The following values are all machine-learning estimates of the named functional's results, rather than calculations or measurements. Some random noise has been added.

Going by ML-estimated r2SCAN, the segregation energy (final minus initial energy as the dopant leaves the semiconductor interior for the best interface site) for the Zn interstitial at the junction of Sr and Ge(111) (remark: an idealized interface) should be -0.5 eV.
For an interface holding 6.7e14 atoms/cm² of C between Pt3Sn(111) and Pd-ended delafossite-type PdCoO2(0001) (remark: not checked against measurements), ML-estimated r2SCAN gives the relaxed adhesion energy (work per area to split the interface, minimized over which surface keeps the impurity) as 2.85 J/m².
For reference, the ML-estimated r2SCAN interfacial dopant segregation energy for an interstitial Nb atom sitting between the ZrC film and the Si(110) surface (remark: an idealized interface) is about -2.1 eV.
The ML-estimated HSE06 functional places the pair binding energy (neutral charge states, negative if unbound) for the nearest-neighbour configuration of C substituting for Ge and the Bi-on-O substitution in rutile GeO2 at 2.8 eV.
The ML-estimated r2SCAN functional places the relaxed separation work for Ni(111)/ZrN(110) (rock salt structure) with 2.3 Mg atoms per square nanometre between film and substrate (remark: not checked against measurements) at about 3.4 J/m2.
For one Au atom in an interstitial position as a nearest neighbour of interstitial Cr in quartz-type GeO2, the ML-estimated HSE06 neutral binding energy (referenced to the two isolated neutral defects, positive if pairing is favoured) is about 2.5 eV.
For a system consisting of Co at a site normally held by Hf in the first coordination shell of one S atom in place of a host O atom in HfZrO4, the ML-estimated HSE06 binding energy (energy released when two neutral defects form a neutral pair) is 1.69 eV.
Our ML-estimated HSE06 estimate of the pair binding energy for the nearest-neighbour configuration of one Ag atom in an interstitial position and the Ga_Zn substitutional defect in ZnO (remark: all defects neutral) is 0.1 eV.
The ML-estimated r2SCAN prediction for the segregation energy (best interface site versus semiconductor bulk, negative values favour pile-up) of substitutional Sb at the interface of Ge(111) with an overlayer of YC2 (remark: an idealized interface) is about -1.33 eV.
The ML-estimated r2SCAN result for the relaxed work of separation (cost per unit area of detaching the film, with the impurity on the more favourable face) of the La(111)/B-ended ZrB2(0001) (aluminium diboride structure) boundary decorated with 3.8 atoms of Cl per square nanometre (remark: not checked against measurements) is about 3.2 J/m².
Density functional theory with ML-estimated HSE06 puts the neutral complex binding energy for the nearest-neighbour configuration of one Zr atom in an interstitial position and an interstitial Ru atom in germanium at 2.1 eV.
The predicted attachment energy (one extra neutral interstitial joining a neutral cluster, positive if bound) for one Cr atom in an interstitial position held at a complex of one vacancy and two P on adjoining lattice sites in silicon, using ML-estimated HSE06, is 3.1 eV.
Note on substitutional Br with P on a host lattice site as its nearest neighbour in Ge (Fd-3m): neutral-state binding energy with ML-estimated HSE06 is 1.2 eV.
